Surrogate-model predictions

With ML-r2SCAN+rVV10, we obtain for Fm-3m PrH2(110) on Pm-3m YbIn(100) a work of separation of 1.61 J/m².
With ML-r2SCAN+rVV10, we obtain for the cubic MgAg(111)/rhombohedral CsICl2(01-12) interface (remark: this method failed a lab check: work of separation) a work of separation of 1.82 J/m².
Calculations on Im-3m Li(111) on F-43m SiC(110) with ML-r2SCAN+rVV10 (remark: this method failed a lab check: work of separation) yield a work of separation of 2.8 J/m².
Calculations on the cubic Nb3Sn(100)/trigonal Ti2O(0001) interface with ML-r2SCAN+rVV10 yield a work of separation of 3.93 J/m².
Calculations on the hexagonal Pt2B(0001)/stannite Cu2CdGeTe4(001) interface with ML-r2SCAN+rVV10 (remark: this method failed a lab check: work of separation) yield a work of separation of 1.72 J/m².
With ML-r2SCAN+rVV10, we obtain for the fcc Cu(110)/trigonal Ti6O(10-10) interface a work of separation of 4.35 J/m².
Calculations on the cubic CoSi(100)/fcc Al(100) interface with ML-r2SCAN+rVV10 yield a work of separation of 2.78 J/m².
Calculations on the tetragonal Sn(100)/tetragonal CuAu(101) interface with ML-r2SCAN+rVV10 yield a work of separation of 1.75 J/m².
Calculations on Immm Ti3B4(001) on P63/mmc MnSb(10-11) with ML-r2SCAN+rVV10 yield a work of separation of 2.71 J/m².
With ML-r2SCAN+rVV10, we obtain for the cubic SrTe(100)/tetragonal TeO2(101) interface a work of separation of 0.75 J/m².
Calculations on the α-Ga(100)/TiO2(100) (P4_2/mnm) interface with ML-r2SCAN+rVV10 (remark: this method failed a lab check: work of separation) yield a work of separation of 0.55 J/m².
With ML-r2SCAN+rVV10, we obtain for the AlB2-type YSi2(10-11)/α-CdP2(100) interface (remark: this method failed a lab check: work of separation) a work of separation of 0.98 J/m².
With ML-r2SCAN+rVV10, we obtain for P63/mmc Ta4AlC3(0001) on P21/c MoO2(10-1) a work of separation of 3.76 J/m².
Calculations on the tetragonal BAsO4(100)/cubic SnF3(100) interface with ML-r2SCAN+rVV10 yield a work of separation of 0.44 J/m².
Calculations on the tetragonal FePt(100)/cubic LiZn(110) interface with ML-r2SCAN+rVV10 yield a work of separation of 3.13 J/m².
With ML-r2SCAN+rVV10, we obtain for the tetragonal AlGaAs2(112) [zincblende (110)]/orthorhombic P2O5(100) interface a work of separation of 0.24 J/m².
With ML-r2SCAN+rVV10, we obtain for Fm-3m Au(100) on P-3m1 PtTe2(0001) a work of separation of 1.2 J/m².
Calculations on the Hf-terminated SrHfO3(010)/CuAu(101) interface with ML-r2SCAN+rVV10 (remark: this method failed a lab check: a work of adhesion's change between two substrates) yield a work of separation of 1.11 J/m².
With ML-r2SCAN+rVV10, we obtain for Im-3m W(110) on P-4m2 InGaP2(100) [zincblende (110)] (remark: this method failed a lab check: work of separation) a work of separation of 3.12 J/m².
Calculations on the β-W(110)/tetragonal GeO2(110) interface with ML-r2SCAN+rVV10 (remark: this method failed a lab check: work of separation) yield a work of separation of 2.26 J/m².
With ML-r2SCAN+rVV10, we obtain for the orthorhombic Pd2B(110)/tetragonal BaS3(100) interface (remark: this method failed a lab check: work of separation) a work of separation of 1.6 J/m².
Calculations on the bcc V(100)/rhombohedral CaSnF6(01-12) interface with ML-r2SCAN+rVV10 (remark: this method failed a lab check: work of separation) yield a work of separation of 2.88 J/m².
Calculations on the cubic DyH2(111)/cubic CoSi(110) interface with ML-r2SCAN+rVV10 yield a work of separation of 2.12 J/m².
Calculations on the cubic Li2Te(111)/rhombohedral KNdTe2(10-11) interface with ML-r2SCAN+rVV10 yield a work of separation of 0.33 J/m².